Estimates for ideal, clean interfaces

crystal; theory; remark; ideal work of separation (W_sep) [J m-2]
Ta2Se(001) [P4/nmm] grown on Hf5Te4(110) [I4/m]; ML-estimated r2SCAN+rVV10; -; 0.57
TaAs(103) [I4_1md] grown on Dy2O3(110) [Ia-3]; ML-estimated r2SCAN+rVV10; this method failed a lab check: work of separation; 1.13
Pm-3m NdZn(110) on Fd-3m LaRh2(110); ML-estimated r2SCAN+rVV10; -; 3.11
Ta2C(01-11) [P-3m1] grown on Hf(10-10) [P6_3/mmc]; ML-estimated r2SCAN+rVV10; -; 4.24